About these data: all values are estimated by a machine-learned model of the named method and are neither calculated nor measured. Some random noise has been added.

We consider a complex of the P-on-Te substitution and a single Te vacancy at nearest-neighbour separation in 1L MoTe2, for which the ML-HSE06 neutral-state binding energy is 1.16 eV.
When the vacancy-dopant cluster BV in diamond cubic Si (Fd-3m) with a single Ru interstitial attached is treated with ML-HSE06, the trapping energy (energy released when the neutral cluster binds one more neutral interstitial) is about 4.58 eV.
Property: interstitial detachment energy (cost of moving the added interstitial far from the cluster, all species neutral); system: the Ta_i defect held at the dopant-decorated vacancy In2V in elemental silicon; ML-HSE06 value: 1.8 eV.
The ML-HSE06 binding energy E_b (neutral defects, > 0 is attractive) for S at an interstitial site paired with Co on a lattice site (S_i–Co_Si) in diamond cubic Si (Fd-3m, no. 227) is 1.55 eV.
